La2Ga2Al (C2/m) by ML-DFT-r2SCAN => elastic constant C66 38.3 GPa
MnIrO4 (P2_1/c) by ML-DFT-r2SCAN => Debye temperature from the mean phonon frequency 800 K
Fm-3m Na2Te(110) on I4/mcm Ba3SiO5(001) by ML-r²SCAN+rVV10 => interfacial dipole shift 1.99 eV
Ta10SeO3 (P4mm) by ML-r²SCAN+rVV10 => Fermi-level density of states 0.496 per eV per atom
Sr21B6N20 (P2) by ML-r²SCAN shifted to the HSE06 gap => refractive-index anisotropy at 589 nm 0.149
C15H18O2 (P3m1) by ML-r²SCAN+rVV10 shifted to the HSE06 gap => direct absorption coefficient at 589 nm 0.0 per μm
PdCoO2(0001) on BaHfN2(001) by ML-r²SCAN+rVV10 with HSE06 band edges (remark: this method failed a lab check) => Schottky barrier Φp 1.29 eV
BaNiTaO6 (P312) by ML-r²SCAN+U => hole density-of-states effective mass 5.2 mₑ